Approximate values: calculated results with some random noise added.

For zinc-blende beryllium telluride (110) grown on trigonal calcium magnesium nitride (10-11), the valence band lineup (BeTe measured from CaMg2N2) at the approximate r2SCAN+rVV10 with HSE06 band edges level of theory is about -0.51 eV.
Method: approximate r2SCAN+rVV10 with HSE06 band edges; property: valence band lineup (ZrO2 measured from CaSnO3); structure: Fm-3m ZrO2(111) on R-3 CaSnO3(01-12); value: -0.1 eV.
For tetragonal thallium indium diselenide (100) grown on monoclinic yttrium tantalate (010), the valence band lineup (TlInSe2 measured from YTaO4) expected from approximate r2SCAN+rVV10 with HSE06 band edges is about 3.4 eV.
[approximate r2SCAN+rVV10 with HSE06 band edges] The valence band lineup (ZnGeP2 measured from Na2O) for tetragonal zinc germanium phosphide (110) grown on antifluorite sodium oxide (110) is 2.64 eV.
In the case of tetragonal germanium dioxide (110) grown on orthorhombic Ag2GeS3(010), the valence band lineup (GeO2 measured from Ag2GeS3) from approximate r2SCAN+rVV10 with HSE06 band edges is -1.7 eV.
Using approximate r2SCAN+rVV10 with HSE06 band edges, we find that the valence band lineup (Ge measured from Si3N4) for Fd-3m Ge(110) on P31c Si3N4(10-10) is 2.2 eV.
This section concerns orthorhombic strontium carbonate (001) grown on hexagonal molybdenum ditelluride (0001), whose valence band lineup (SrCO3 measured from MoTe2) in approximate r2SCAN+rVV10 with HSE06 band edges is -0.85 eV.
Going by approximate r2SCAN+rVV10 with HSE06 band edges, the valence band lineup (GeSb2Te4 measured from BaMg2Bi2) for rhombohedral GST124(0001) grown on trigonal BaMg2Bi2(0001) should be about -0.9 eV.
For rhombohedral barium hexafluorostannate (10-10) grown on cubic silicon(100), the valence band lineup (BaSnF6 measured from Si) at the approximate r2SCAN+rVV10 with HSE06 band edges level of theory is -6.48 eV.
Q: What is the approximate r2SCAN+rVV10 with HSE06 band edges valence band lineup (GaN measured from CoAl2O4) for hexagonal gallium nitride (11-20) grown on cubic cobalt aluminate (111)? A: about -0.71 eV.
The predicted valence band lineup (Ge4As2Te7 measured from LaOF) for rhombohedral Ge4As2Te7(0001) grown on tetragonal lanthanum oxyfluoride (101), using approximate r2SCAN+rVV10 with HSE06 band edges, is 2.1 eV.
Evaluating the valence band lineup (LaOF measured from SrCl2) for tetragonal lanthanum oxyfluoride (100) grown on cubic strontium chloride (110) with approximate r2SCAN+rVV10 with HSE06 band edges gives about 0.68 eV.
Our approximate r2SCAN+rVV10 with HSE06 band edges estimate of the valence band lineup (SiO2 measured from RbCaF3) for silica(001) (I-42d) grown on cubic rubidium calcium fluoride (100) is about -0.37 eV.
Within the approximate r2SCAN+rVV10 with HSE06 band edges approximation, the valence band lineup (CdTe measured from RbIO3) for cubic cadmium telluride (110) grown on rhombohedral rubidium iodate (11-20) takes the value 2.48 eV.
Going by approximate r2SCAN+rVV10 with HSE06 band edges, the valence band lineup (TbPO4 measured from BaTe2) for xenotime terbium phosphate (100) grown on tetragonal barium ditelluride (101) (remark: 4f levels left out) should be -3.50 eV.
